# Predictions of a model fitted to DFT for real and hypothetical materials

Task: estimate the ML-r2SCAN meta-GGA result for tetragonal TiTaRh2 [P4/mmm].
Answer: formation energy -0.67 eV/atom

Task: estimate the ML-r²SCAN+U result for monoclinic Li2V4O11 [C2].
Answer: formation energy -2.34 eV/atom

Task: estimate the ML-r²SCAN+rVV10 result for triclinic Ga5SnSb3Te [P1].
Answer: formation energy -0.19 eV/atom

Task: estimate the ML-r2SCAN meta-GGA result for orthorhombic LaZn3Ga2 [Cmmm].
Answer: formation energy -0.40 eV/atom

Task: estimate the ML-r2SCAN meta-GGA result for orthorhombic Ca2AlCrO5 [Ima2].
Answer: formation energy -3.08 eV/atom

Q: What does ML-r²SCAN+rVV10 give for rhombohedral Y3MnAl6Rh3Se21 [R3m]?
A: The formation energy is -1.05 eV/atom.

Q: What does ML-r2SCAN meta-GGA give for tetragonal Ba4In2Sn5 [P42/nmc]?
A: The formation energy is -0.65 eV/atom.

Task: estimate the ML-r²SCAN+rVV10 result for Tl5YI6 [C2/m].
Answer: formation energy -0.92 eV/atom

Task: estimate the ML-r²SCAN+rVV10 result for trigonal SrSnGe [P-3m1].
Answer: formation energy -0.59 eV/atom

Task: estimate the ML-r2SCAN meta-GGA result for triclinic CaLa5Ga4CoRu7 [P1].
Answer: formation energy -0.40 eV/atom

Task: estimate the ML-r2SCAN meta-GGA result for orthorhombic Zn12GeIr6Pt2 [Cmcm].
Answer: formation energy -0.32 eV/atom

Q: What does ML-r2SCAN meta-GGA give for tetragonal U3CoCu3Ge7 [I-4]?
A: The formation energy is -0.29 eV/atom.

Task: estimate the ML-r²SCAN+rVV10 result for triclinic Ca4(BH4)(BO3)2F [P1].
Answer: formation energy -2.43 eV/atom

Q: What does ML-r²SCAN+rVV10 give for monoclinic Y4AuPSe2 [P2/m]?
A: The formation energy is -1.71 eV/atom.

Q: What does ML-HSE06 hybrid DFT give for monoclinic CuPaO3 [C2/m]?
A: The formation energy is -2.66 eV/atom.

Q: What does ML-r²SCAN+U+rVV10 give for trigonal Sb2Ni2O5 [P3]?
A: The formation energy is -1.28 eV/atom.

Task: estimate the ML-r²SCAN+rVV10 result for triclinic VMoO5F [P1].
Answer: formation energy -2.35 eV/atom

Q: What does ML-r²SCAN+U give for rhombohedral FeCr(BO3)2 [R-3]?
A: The formation energy is -2.37 eV/atom.

Task: estimate the ML-r²SCAN+rVV10 result for orthorhombic Al5As3Se3 [Pmc21].
Answer: formation energy -0.77 eV/atom

Task: estimate the ML-r2SCAN meta-GGA result for triclinic Ca12Ga9RhC3N18 [P-1].
Answer: formation energy -0.83 eV/atom

Task: estimate the ML-r2SCAN meta-GGA result for tetragonal Ba2AuZn4Ge3 [P-4m2].
Answer: formation energy -0.45 eV/atom

Q: What does ML-r²SCAN+rVV10 give for triclinic Pd8TcSe15 [P1]?
A: The formation energy is -0.28 eV/atom.

Q: What does ML-r²SCAN+U+rVV10 give for Rb3MnI6 [C2/c]?
A: The formation energy is -1.23 eV/atom.

Q: What does ML-r²SCAN+rVV10 give for YScAg3Sb3 [P-4m2]?
A: The formation energy is -0.53 eV/atom.

Task: estimate the ML-r2SCAN meta-GGA result for Sr2YMgN3 [P21].
Answer: formation energy -1.03 eV/atom

Task: estimate the ML-r2SCAN meta-GGA result for hexagonal Sc2CSb [P63/mmc].
Answer: formation energy -0.88 eV/atom

Q: What does ML-r²SCAN+U give for monoclinic Rb4NpO2(SeO4)2Cl [P2/c]?
A: The formation energy is -1.94 eV/atom.

Task: estimate the ML-r2SCAN meta-GGA result for SrLaPt2 [P4/mmm].
Answer: formation energy -1.04 eV/atom

Q: What does ML-r2SCAN meta-GGA give for monoclinic potassium tetrafluoroaurate [C2/c]?
A: The formation energy is -1.96 eV/atom.

Task: estimate the ML-HSE06 hybrid DFT result for Sr3Pr3AlSnN4 [R-3m].
Answer: formation energy -0.95 eV/atom

Task: estimate the ML-r2SCAN meta-GGA result for FeAs8Ru7Rh8 [Cmm2].
Answer: formation energy -0.31 eV/atom

Task: estimate the ML-r2SCAN meta-GGA result for tetragonal SrMnGa3 [I-4m2].
Answer: formation energy -0.43 eV/atom